Estimated by a model fitted to DFT

diamond cubic Si [Fd-3m], Sr on Si's site next to interstitial H / ML-predicted hybrid DFT (HSE06) / E_bind (energy released on pairing) for neutral pair from neutral constituents 1.84 eV
Cu2O [Pn-3m], Zn on Cu's site next to a vacancy of Cu / ML-estimated hybrid DFT (HSE06) / E_bind (energy released on pairing) for (Zn_Cu-v_Cu) (q = 0) formed from Zn_Cu (q = +1) + v_Cu (q = -1) 1.12 eV
tetragonal SnO, Ga-Nb pair (Ga_Sn–Nb_Sn) / ML-hybrid DFT (HSE06) / E_bind (energy released on pairing) for neutral pair from neutral constituents 0.68 eV
monoclinic ZrO₂, W-F pair (W_Zr–Fᵢ) / estimated hybrid DFT (HSE06) / E_bind (energy released on pairing) for (W_Zr-Fᵢ) (q = +2) formed from W_Zr (q = +2) + Fᵢ (q = 0) -0.01 eV
HfO2 [Pca21], Mg on Hf's site next to interstitial O / ML-estimated hybrid DFT (HSE06) / E_bind (energy released on pairing) for (Mg_Hf-Oᵢ) (q = -2) formed from Mg_Hf (q = -2) + Oᵢ (q = 0) 0.54 eV
tetragonal TiSrO₃ [#140], Ni-Ti pair (Niᵢ–Tiᵢ) / surrogate hybrid DFT (HSE06) / E_bind (energy released on pairing) for neutral pair from neutral constituents 0.18 eV
ZnGaInO₄ [#10], Zn-O pair (Zn_Ga–Oᵢ), long-range-ordered alloy / ML-hybrid DFT (HSE06) / E_bind (energy released on pairing) for (Zn_Ga-Oᵢ) (q = 0) formed from Zn_Ga (q = -1) + Oᵢ (q = +1) 0.73 eV
rhombohedral perovskite AlLaO₃, As-C pair (As_O–Cᵢ) / estimated hybrid DFT (HSE06) / E_bind (energy released on pairing) for (As_O-Cᵢ) (q = 0) formed from As_O (q = -1) + Cᵢ (q = +1) 1.14 eV
4H-SiC, F-N pair (Fᵢ–Nᵢ) / ML-hybrid DFT (HSE06) / E_bind (energy released on pairing) for (Fᵢ-Nᵢ) (q = -2) formed from Fᵢ (q = -1) + Nᵢ (q = -1) 0.45 eV
GaAs, F-O pair (F_As–Oᵢ) / ML-predicted hybrid DFT (HSE06) / E_bind (energy released on pairing) for (F_As-Oᵢ) (q = 0) formed from F_As (q = 0) + Oᵢ (q = 0) 0.98 eV
bixbyite In2O3 [Ia-3], Si on In's site next to interstitial C / ML-estimated hybrid DFT (HSE06) / E_bind (energy released on pairing) for (Si_In-Cᵢ) (q = +1) formed from Si_In (q = +1) + Cᵢ (q = 0) 1.61 eV
h-BN, Y-N pair (Y_B–Nᵢ) / ML-estimated hybrid DFT (HSE06) / E_bind (energy released on pairing) for neutral pair from neutral constituents 1.51 eV
α-quartz GeO₂ [#152], Li-Sn pair (Li_Ge–Sn_Ge) / ML-estimated hybrid DFT (HSE06) / E_bind (energy released on pairing) for (Li_Ge-Sn_Ge) (q = +1) formed from Li_Ge (q = +1) + Sn_Ge (q = 0) 0.79 eV
monoclinic Ga₂O₃, F-Mo pair (F_O–Mo_Ga) / ML-hybrid DFT (HSE06) / E_bind (energy released on pairing) for Fermi energy at mid-gap -0.49 eV
alpha-Al₂O₃, Ge-Cu pair (Ge_Al–Cuᵢ) / ML-estimated hybrid DFT (HSE06) / E_bind (energy released on pairing) for neutral pair from neutral constituents 3.66 eV
beta-Si₃N₄ [#176], Hf-vacancy pair (Hf_Si–v_Si) / ML-predicted hybrid DFT (HSE06) / E_bind (energy released on pairing) for (Hf_Si-v_Si) (q = -3) formed from Hf_Si (q = 0) + v_Si (q = -3) 1.29 eV
CuAu-I ordered In₀.₅Ga₀.₅As, La-Nb pair (La_Ga–Nb_In), long-range-ordered alloy / ML-predicted hybrid DFT (HSE06) / E_bind (energy released on pairing) for (La_Ga-Nb_In) (q = 0) formed from La_Ga (q = 0) + Nb_In (q = 0) 0.14 eV
zircon-type HfSiO₄, F-Co pair (F_O–Coᵢ) / estimated hybrid DFT (HSE06) / E_bind (energy released on pairing) for (F_O-Coᵢ) (q = +4) formed from F_O (q = +1) + Coᵢ (q = +3) -1.36 eV
α-quartz SiO₂ [#154], Na-Sn pair (Na_Si–Sn_Si) / ML-predicted hybrid DFT (HSE06) / E_bind (energy released on pairing) for neutral pair from neutral constituents 0.86 eV
HfZrO4 [Pc], Zn on Hf's site next to interstitial Fe, an ordered alloy / surrogate hybrid DFT (HSE06) / E_bind (energy released on pairing) for Fermi energy at mid-gap 1.39 eV
wurtzite BeO [P63mc], Hf on Be's site next to interstitial Cl / surrogate hybrid DFT (HSE06) / E_bind (energy released on pairing) for neutral pair from neutral constituents 3.32 eV
Ge, S-Mn pair (S_Ge–Mnᵢ) / ML-hybrid DFT (HSE06) / E_bind (energy released on pairing) for (S_Ge-Mnᵢ) (q = +1) formed from S_Ge (q = 0) + Mnᵢ (q = +1) 1.44 eV
diamond (C), Bi-C pair (Bi_C–Cᵢ) / ML-hybrid DFT (HSE06) / E_bind (energy released on pairing) for (Bi_C-Cᵢ) (q = 0) formed from Bi_C (q = 0) + Cᵢ (q = 0) 3.56 eV
AlN, Sn-Cr pair (Sn_Al–Crᵢ) / estimated hybrid DFT (HSE06) / E_bind (energy released on pairing) for (Sn_Al-Crᵢ) (q = +1) formed from Sn_Al (q = +1) + Crᵢ (q = 0) 0.49 eV
ZnO, I-Li pair (I_O–Li_Zn) / ML-estimated hybrid DFT (HSE06) / E_bind (energy released on pairing) for Fermi energy at the conduction band edge 1.11 eV
InP, Sc-vacancy pair (Sc_In–v_In) / ML-predicted hybrid DFT (HSE06) / E_bind (energy released on pairing) for neutral pair from neutral constituents 0.09 eV
GaN, Sn at the Ga position complexed with an interstitial vanadium atom / surrogate hybrid DFT (HSE06) / E_bind (energy released on pairing) for (Sn_Ga-vanadiumᵢ) (q = +3) formed from Sn_Ga (q = +1) + vanadiumᵢ (q = +2) -0.98 eV
cubic Sc2O3 [Ia-3], K on Sc's site next to Te on O's site / ML-estimated hybrid DFT (HSE06) / E_bind (energy released on pairing) for Fermi energy at the conduction band edge 0.47 eV
AlAs, Be-S pair (Be_Al–S_As) / estimated hybrid DFT (HSE06) / E_bind (energy released on pairing) for neutral pair from neutral constituents 2.72 eV
zinc-blende GaP [F-43m], Zr on Ga's site next to interstitial P / surrogate hybrid DFT (HSE06) / E_bind (energy released on pairing) for (Zr_Ga-Pᵢ) (q = +2) formed from Zr_Ga (q = +1) + Pᵢ (q = +1) 0.04 eV
zinc blende Si₀.₅Ge₀.₅ [#216], Pd-W pair (Pd_Si–W_Si), long-range-ordered alloy / ML-estimated hybrid DFT (HSE06) / E_bind (energy released on pairing) for Fermi energy at the valence band edge 0.04 eV
2H-MoS2 [P63/mmc], Fe on Mo's site next to Zn on Mo's site / surrogate hybrid DFT (HSE06) / E_bind (energy released on pairing) for (Fe_Mo-Zn_Mo) (q = -2) formed from Fe_Mo (q = 0) + Zn_Mo (q = -2) -0.05 eV